Approximate values from a learned model for known or invented materials (not simulated directly).

We ran ML-HSE06 hybrid DFT on BaMn(PO₄)ClF (P1) and found that its ε∞ is 3.06. We ran ML-r²SCAN+U and HSE06 on K₂Co₃V₂O₈(OH)₂ (C2/m) and found that its ε∞ is 3.47. When MnS2 (P-3m1) is calculated with ML-r2SCAN meta-GGA, the clamped-ion permittivity ε∞ computed with the r2SCAN functional is 15.6. We ran ML-r2SCAN meta-GGA on BaPbTeO₆ (P-31c) and found that its clamped-ion permittivity ε∞ computed with the r2SCAN functional is 3.59. We ran ML-HSE06 hybrid DFT on Co₂NbO₃(PO₄) (Cm) and found that its ε∞ is 3.75. We ran ML-HSE06 hybrid DFT on FeV₂HfO₈ (R-3) and found that its ε∞ is 4.34. When RbLiV₂Mo₂O₁₂ (Cm) is calculated with ML-r2SCAN meta-GGA, the clamped-ion permittivity ε∞ computed with the r2SCAN functional is 4.25. When Mg₃VS₄ (Pmmn) is calculated with ML-r2SCAN meta-GGA, the clamped-ion permittivity ε∞ computed with the r2SCAN functional is 5.48. When Er₃Si₂O₆Cl₅ (C2/m) is calculated with ML-HSE06 hybrid DFT, the ε∞ is 2.87. We ran ML-HSE06 hybrid DFT on Mg2BHS3O7 (Imm2) and found that its ε∞ is 2.70. When Ba₂ZnMoO₆ (C2/m) is calculated with ML-r2SCAN meta-GGA, the ε∞ is 4.98. We ran ML-r2SCAN meta-GGA on ScTlSnMoO₈ (P2₁2₁2₁) and found that its ε∞ is 5.43.